Approximate values from a learned model for possibly hypothetical materials (not calculations)

We ran ML-r²SCAN on Zr6Np2W2C5 in C2/m and found that its shear modulus is 88 GPa.

We ran ML-r²SCAN on Si(111) with a ZrIr3 overlayer, with segregated N and found that its interface energy is -0.5 J/m².